{"formula": "AuPt(01-12)", "sg": "R-3m, rhombohedral", "xc": "ML-r2SCAN", "DFT-r2SCAN H2O adsorption energy [eV]": -0.41}
{"formula": "As2InO8Sc(11-2)", "sg": "C2/m, monoclinic", "xc": "ML-r2SCAN", "surface energy σ [J/m2]": 0.69}
{"formula": "bilayer TiTeS", "xc": "ML-r²SCAN+rVV10", "remark": "this method failed a lab check", "reversible work of separation per unit interface area [J/m2]": 0.319}
{"formula": "Al3F13HfK2Mg", "sg": "P21/m, monoclinic", "xc": "ML-r2SCAN", "E_form [eV/atom]": -3.55}
{"formula": "enargite-type copper selenophosphate", "case": "Pd-on-Cu substitution", "xc": "ML-r²SCAN with HSE06 band edges", "remark": "further charges may be stable", "E(+1/0) - E_VBM [eV]": 0.29}
{"formula": "Sb3Ti5Zn(10-10)", "sg": "P63/mcm, hexagonal", "xc": "ML-r2SCAN", "sulfur adsorption energy calculated with the r²SCAN functional [eV]": -3.26}
{"formula": "Na0.5Ag0.5NbO3/LaAl0.75In0.25O3 on LaAl0.75In0.25O3(001)", "xc": "an ML model of a dielectric-dependent hybrid+SOC", "remark": "this method failed a lab check", "barrier height for holes going from the first layer to the second layer [eV]": 0.92}
{"formula": "scandium(III) sulfide", "sg": "P-1, triclinic", "case": "Zn-on-Sc substitution", "xc": "ML-HSE06", "remark": "further charges may be stable", "acceptor ionization energy (0/-1) [eV]": 0.22}